Crystal & Method & Remark & Electron injection barrier [eV] \\
\hline
BePd/Si(110) metal-semiconductor junction, with interfacial W & ML-r²SCAN with HSE06 band edges & this method failed a lab check & 0.5 \\
VB/Ga$_2$AsP(001) metal-semiconductor junction & ML-r²SCAN with HSE06 band edges & this method failed a lab check & 1.0 \\
HfNi$_2$Si$_2$/H-terminated diamond(001) metal-semiconductor junction & ML-r²SCAN with HSE06 band edges & this method failed a lab check & 4.9 \\
PdCu/CdS(0001) metal-semiconductor junction & ML-r²SCAN with HSE06 band edges & this method failed a lab check & 0.4 \\
Ca/β-Ga$_2$O$_3$(001) metal-semiconductor junction & ML-r²SCAN with HSE06 band edges & this method failed a lab check & -0.1 \\
PdGe/ZnO(0001) metal-semiconductor junction & ML-r²SCAN with HSE06 band edges & this method failed a lab check & 0.2 \\
HfZn$_2$/AlAs(001) metal-semiconductor junction & ML-r²SCAN with HSE06 band edges & this method failed a lab check & 0.8 \\
TiIr$_3$/β-Ga$_2$O$_3$(001) metal-semiconductor junction & ML-r²SCAN with HSE06 band edges & this method failed a lab check & 0.4 \\